Formula; Symmetry; Case; Method; Result
melt-quenched amorphous Ge41As18S41; -; -; an ML model of a learned potential; density 3.75 g/cm³
ZnNb; R-3m; -; ML-r²SCAN; energy of formation -0.07 eV/atom
TiNbVAl; F-43m; -; ML-r²SCAN; bulk modulus 133 GPa
MnRuSn4; I422; (3 1 0)-oriented surface; ML-r²SCAN; work function 4.28 eV